Machine-learning estimates (not calculations).

Formula, Symmetry, Functional, Result
GaCuTi, "Cm, No. 8", ML-PBEsol + spin-orbit coupling, bulk resistivity at room temperature 52 micro-ohm cm
AgLa4Te, "P21/m, No. 11", ML-r2SCAN+rVV10, formation energy -0.62 eV atom⁻¹